Surrogate-model predictions

When P212121 BaSiO3(001) on C2/m Ga2O3(100) is calculated with surrogate r²SCAN+rVV10, the separation work is 1.1 J m⁻².

We ran surrogate r²SCAN+rVV10 on Pnma Ca₂Si(011) with a Pnma YAlO₃(100) overlayer and found that its separation work is 1.4 J m⁻².

When Pnma SrHfO₃(101) with a Fm-3m NaBr(100) overlayer is calculated with surrogate r²SCAN+rVV10, the separation work is 1 J m⁻².

We ran surrogate r²SCAN+rVV10 on R-3 CaSnO3(10-14) on Cmc21 Bi2GeO5(110) and found that its separation work is 1.4 J m⁻².

We ran surrogate r²SCAN+rVV10 on I4/m Ti5Te4(100) on I4/mmm TiAl3(112) and found that its separation work is 1 J m⁻².

We ran surrogate r²SCAN+rVV10 on P-3m1 SnS₂(0001) with a P6₃/mmc AgAlO₂(10-10) overlayer and found that its separation work is 0.3 J m⁻².

When P-4m2 Ga₂AsP(100) [zincblende (110)] with an I-43d Cu₁₅Si₄(110) overlayer is calculated with surrogate r²SCAN+rVV10 (remark: this method failed a lab check: work of separation), the separation work is 1.6 J m⁻².

We ran surrogate r²SCAN+rVV10 on F-43m ZnS(110) with a R-3c LaCuO₃(11-20) overlayer (remark: this method failed a lab check: work of separation) and found that its separation work is 1.1 J m⁻².

When the Y(0001)/HfSi(111) interface is calculated with surrogate r²SCAN+rVV10 (remark: this method has passed no lab check, and failed one on pairs that react), the ideal work of separation (W_sep) is 2.7 J m⁻².

We ran surrogate r²SCAN+rVV10 on F-43m ZnS(100) with a Pmmn Cu₃Sn(001) overlayer (remark: this method failed a lab check: work of separation) and found that its separation work is 0.9 J m⁻².

We ran surrogate r²SCAN+rVV10 on P63/mmc Ta2AlC(0001) on R-3 CaSnO3(01-12) (remark: this method failed a lab check: work of separation) and found that its separation work is 2.8 J m⁻².

We ran surrogate r²SCAN+rVV10 on the Zr(0001)/CaMoO₄(001) interface (remark: this method failed a lab check: a work of adhesion's change between two substrates) and found that its ideal work of separation (W_sep) is 2.8 J m⁻².